Estimated by a model fitted to DFT

Q: What does ML-predicted DFT-HSE06 give for interstitial Co next to interstitial O in HfO2 in Pca21?
A: The pairing energy (Coᵢ[1+] + Oᵢ[0] ⇌ (Coᵢ-Oᵢ)[1+], isolated defects minus complex) is 1.23 eV.